In$_{3}$CuPd$_{4}$ (space group No. 166) | ML-r²SCAN | states at the Fermi level 0.375 per eV per atom
IrBaY (space group No. 62) | ML-r²SCAN | states at the Fermi level 0.508 per eV per atom
Y$_{3}$Zr$_{6}$Ni$_{2}$Ge$_{3}$P$_{3}$Ru$_{10}$ (space group No. 107) | ML-r²SCAN | states at the Fermi level 0.276 per eV per atom
MnTi$_{2}$La$_{4}$ (space group No. 122) | ML-r²SCAN | states at the Fermi level 1.07 per eV per atom
Rh$_{6}$NbScZr$_{16}$Mg$_{4}$ (space group No. 164) | ML-r²SCAN | states at the Fermi level 0.80 per eV per atom
Pt$_{18}$Ir$_{12}$Fe$_{5}$Y$_{5}$ (space group No. 8) | ML-r²SCAN | states at the Fermi level 0.624 per eV per atom
VCuSrSe$_{3}$ (space group No. 11) | ML-r²SCAN | states at the Fermi level 0.416 per eV per atom
GeNb4Te8 (space group P63/mmc) | ML-r²SCAN+rVV10 | states at the Fermi level 0.468 per eV per atom
TcMg$_{2}$Ca$_{2}$ (space group No. 71) | ML-r²SCAN | states at the Fermi level 0.593 per eV per atom
Al$_{4}$PdLa$_{5}$ (space group No. 123) | ML-r²SCAN | states at the Fermi level 0.471 per eV per atom
LaGe2GaN (space group Cmcm) | ML-r²SCAN | states at the Fermi level 0.226 per eV per atom
SrAl6Ni6 (space group Pa-3) | ML-r²SCAN | states at the Fermi level 0.467 per eV per atom
La$_{4}$SiBiN (space group No. 63) | ML-r²SCAN+rVV10 | states at the Fermi level 0.561 per eV per atom
Al$_{4}$Au$_{3}$Ca$_{2}$Si$_{2}$ (space group No. 65) | ML-r²SCAN | states at the Fermi level 0.324 per eV per atom
Pd$_{5}$NiMn$_{2}$ (space group No. 139) | ML-r²SCAN | states at the Fermi level 0.700 per eV per atom
WTi$_{4}$Sc$_{3}$N$_{8}$ (space group No. 166) | ML-r²SCAN | states at the Fermi level 0.375 per eV per atom